{"formula": "amorphous SiLaCaNaOx (Si:La:Ca:Na = 74:13:7:6)", "xc": "ML-DFT-r2SCAN", "remark": "a learned potential made the glass", "static dielectric constant": 6.9}
{"formula": "Pt2Al2Mg2PrCa2", "sg": "Cm", "xc": "ML-DFT-r2SCAN", "compression modulus [GPa]": 58}
{"formula": "Y3Ge5 on AlN(0001)", "xc": "ML-DFT-r2SCAN", "interfacial energy [J/m²]": 1.4}
{"formula": "GaEr3S6", "sg": "Cmc21", "xc": "ML-DFT-r2SCAN", "formation energy from the elements [eV per atom]": -2.0}
{"formula": "amorphous Hf83La13Si4 oxide", "xc": "ML-r2SCAN+rVV10", "remark": "a learned potential made the glass", "Young's modulus [GPa]": 134}
{"formula": "YPd3 on Ga2AsSb(001)", "xc": "ML-DFT-r2SCAN", "interfacial energy [J/m²]": 0.2}
{"formula": "largely disordered InAl on amorphous SiO2", "xc": "ML-DFT-r2SCAN", "remark": "a learned potential made the glass; this method failed a lab check", "metal gate effective work function [eV]": 3.9}
{"formula": "Sc2PTe3", "sg": "P4mm", "xc": "ML-r2SCAN+rVV10", "predicted electronic band gap [eV]": 0.0}
{"formula": "YCu2 on ZnO(0001)", "xc": "ML-r2SCAN with HSE06 band edges", "remark": "this method failed a lab check", "Schottky barrier to the conduction band [eV]": -0.5}
{"formula": "ThCaB", "sg": "P4/nmm", "xc": "ML-DFT-r2SCAN", "bulk resistivity at room temperature [μΩ-cm]": 41}
{"formula": "Bi2MgSe4", "sg": "R-3m", "xc": "ML-r2SCAN+rVV10", "modulus of rigidity (G) [GPa]": 21}
{"formula": "melt-quenched amorphous Si0.5Y0.22Sr0.14Hf0.14O1.75", "xc": "ML-r2SCAN+rVV10", "remark": "a learned potential made the glass", "formation energy E_f [eV per atom]": -3.4}
{"formula": "Si-terminated cobalt monosilicide (111)–iridium(111) interface", "xc": "ML-r2SCAN+rVV10", "remark": "this method failed a lab check", "work of separation W_sep [J/m²]": 4.1}
{"formula": "Ce7Pt3", "sg": "P63mc", "xc": "ML-DFT-r2SCAN", "compression modulus [GPa]": 51}
{"formula": "InNaTeS", "sg": "Cc", "case": "As_S center", "xc": "an ML model of the study of a defect (r2SCAN+rVV10, against HSE06's band edges)", "remark": "further charges may be stable", "mid-gap defect formation energy in the most favourable chemical-potential limit [eV]": 1.1}
{"formula": "Ir4InSn6", "sg": "I-42m", "case": "(110) surface", "xc": "ML-DFT-r2SCAN", "surface energy σ [J/m²]": 1.0}